At the ML-r2SCAN+rVV10 shifted to the HSE06 gap level, Y4MgS7 (Cm) shows a birefringence at 589 nm of 0.103.
According to ML-r2SCAN+U shifted to the HSE06 gap, Mg3V2Ti4O14 (C2/c) has a birefringence at 589 nm of 0.150.
At the ML-r2SCAN shifted to the HSE06 gap level, Sn7ZnAs2N14 (P63/m) shows a birefringence at 589 nm of 0.131.
At the ML-r2SCAN shifted to the HSE06 gap level, Sc2MnSe4 (C2/m) shows a birefringence at 589 nm of 0.232.
At the ML-r2SCAN+rVV10 shifted to the HSE06 gap level, CsH4Se3 (C2/m) shows a birefringence at 589 nm of 0.71.
According to ML-r2SCAN+rVV10 shifted to the HSE06 gap, C12H20 (P-1) has a birefringence at 589 nm of 0.180.
According to ML-r2SCAN+rVV10 shifted to the HSE06 gap, Al2SeSBr2 (Cm) has a birefringence at 589 nm of 0.081.
At the ML-r2SCAN+U shifted to the HSE06 gap level, CrBe2KF8 (R-3) shows a birefringence at 589 nm of 0.0041.
At the ML-r2SCAN+U shifted to the HSE06 gap level, Bi2Fe10As3P9O48 (Ccc2) shows a birefringence at 589 nm of 0.052.
At the ML-r2SCAN+rVV10 shifted to the HSE06 gap level, Cs2USnSe4 (R-3) shows a birefringence at 589 nm of 0.56.
At the ML-r2SCAN shifted to the HSE06 gap level, ZrGa2O5 (Cmcm) shows a birefringence at 589 nm of 0.041.
According to ML-r2SCAN+rVV10 shifted to the HSE06 gap, Ho2DyNa9F18 (P-1) has a birefringence at 589 nm of 0.0036.